These calculated values have been blurred a little, so none is exact

| compound | symmetry | case | theory | remark | result |
|---|---|---|---|---|---|
| rhombohedral perovskite LaAlO3 | - | single Ca atom replacing La with Hf substituting for Al as its nearest neighbour | approximate HSE06 | - | energy gain upon Ca_La(0) + Hf_Al(+1) → Ca_La–Hf_Al(+1) 0.52 eV |
| wurtzite GaN | - | B on Ga's site next to interstitial H | approximate HSE06 | - | pair binding energy for a Fermi level at the conduction band's bottom 0.53 eV |
| monoclinic HfO2 | P21/c | complex of interstitial H and a N interstitial | approximate HSE06 | H_i–N_i can rearrange into a lower defect; N_i can rearrange into a lower defect | binding energy of the pair in charge state 0 1.22 eV |
| diamond cubic Si | Fd-3m | Ge on Si's site next to a vacancy of Si | approximate HSE06 | - | binding energy (Fermi level at mid-gap) 0.43 eV |
| Hf0.5Zr0.5O2 in hafnia's polar orthorhombic form, with Hf and Zr in alternate (001) planes | - | one C atom in place of a host O atom with C on the O sublattice as its nearest neighbour | approximate HSE06 | a level of C_O–C_O may be missing | binding energy in the neutral charge state 4.86 eV |
| corundum (Al2O3) | - | complex of Y on the Al sublattice and substitutional Ge on the Al site at nearest-neighbour separation | approximate HSE06 | - | binding energy (attraction positive) for Ge_Al(-1) + Y_Al(0) → Ge_Al–Y_Al(-1) 0.04 eV |
| cubic BN | - | nearest-neighbour configuration of C on the N sublattice and C at a site normally held by B | approximate HSE06 | - | binding energy when E_F lies at mid-gap 2.01 eV |
| zinc-blende InP | - | P on the In sublattice with a single P atom replacing In as its nearest neighbour | approximate HSE06 | - | binding energy (positive if they attract) (P_In(+1) + P_In(+1) → P_In–P_In(+2)) 0.71 eV |
| monoclinic ZrO2 | P21/c | Nb_Zr-F_i complex | approximate HSE06 | Nb_Zr–F_i(+2) can rearrange into a lower defect; Nb_Zr–F_i(+2) is lower with its parts further apart; Nb_Zr–F_i can rearrange into a lower defect; the host may rearrange around Nb_Zr–F_i(+2); F_i(+1) can rearrange into a lower defect; F_i can rearrange into a lower defect | complex binding energy for total charge +2 -0.11 eV |
| zircon-type HfSiO4 | - | Ti in place of one Hf atom next to Y on the Hf site | approximate HSE06 | - | binding energy associated with Ti_Hf(+1) + Y_Hf(0) → Ti_Hf–Y_Hf(+1) 0.44 eV |
| β-Ga2O3 | - | Be on the Ga sublattice directly beside an empty O lattice site | approximate HSE06 | - | binding energy (Fermi level at mid-gap) 1.96 eV |
| wurtzite AlN | - | Ga on Al's site next to Ti on Al's site | approximate HSE06 | - | neutral-state association energy 0 eV |